ML-r2SCAN meta-GGA gives triclinic Tl3Bi2Cl2F9 (P-1) a predicted band gap with spin-orbit coupling of 3.32 eV.